Values estimated by a neural network for possibly hypothetical materials.

Sr2MgWN4 (Pmn21) by ML-r2SCAN → electron polaron mass 1.64 m_e
RbK3Ag2Bi2 (Pm) by ML-r2SCAN+rVV10 and r2SCAN → electron polaron mass 0.258 m_e
YBiV2O8 (I-4m2) by ML-r2SCAN → electron polaron mass 3.12 m_e
KRb2AcTe2H2S2 (Pm) by ML-r2SCAN+rVV10 and r2SCAN → electron polaron mass 0.88 m_e
BaAg2SiSe2Te2 (C2) by ML-r2SCAN → electron polaron mass 0.349 m_e
BiInS (C2/m) by ML-r2SCAN → electron polaron mass 0.162 m_e
Zr2Sc4Au2SeS14 (P1) by ML-r2SCAN → electron polaron mass 1.20 m_e
Li2MnGeO4 (Pmn21) by ML-r2SCAN → electron polaron mass 0.58 m_e
KNa3Co2H2O6 (Pnma) by ML-r2SCAN → electron polaron mass 9.5 m_e
mercury titanate (HgTiO3) (P4mm) by ML-r2SCAN → electron polaron mass 0.57 m_e
MgSe3 (P21/m) by ML-r2SCAN+rVV10 and r2SCAN → electron polaron mass 0.366 m_e
Li4Be3(PO4)3I (P-43n) by ML-r2SCAN → electron polaron mass 0.79 m_e